Surrogate-model predictions

Compound & Space group & Case & Method & Remark & Result \\
\hline
zinc-blende SiC & - & complex of substitutional calcium on the carbon sublattice and the silicon vacancy & surrogate HSE06 & - & binding energy (positive if they attract) (Ca_C(0) + v_Si(0) → Ca_C–v_Si(0)) 5.22 eV \\
polar orthorhombic HfO2 & - & 1NN complex of one Ti atom in place of a host Hf atom with interstitial Na & estimated HSE06 & shallow levels aren't counted & transition level for +1/0 relative to the VBM 3.44 eV \\
zinc-blende GaAs & F-43m & C_As-In_Ga complex & ML-estimated HSE06 & - & binding energy (positive if they attract) (C_As(-1) + In_Ga(0) → C_As–In_Ga(-1)) 0.07 eV \\
monoclinic ZrO2 & - & complex of a Na atom occupying a Zr site and Ta on the Zr site & estimated HSE06 & - & energy gain upon Na_Zr(-3) + Ta_Zr(0) → Na_Zr–Ta_Zr(-3) 0.15 eV \\
β-Ga2O3 & C2/m & Ba on Ga's site next to Sn on Ga's site & ML-predicted HSE06 & - & binding energy (positive if they attract) (between neutral defects) 3.34 eV \\
α-Al2O3 & R-3c & complex of Cl replacing an O atom and interstitial Cr & ML-predicted HSE06 & - & binding energy (positive if they attract) (Cl_O(+1) + Cr_i(-1) → Cl_O–Cr_i(0)) 1.12 eV \\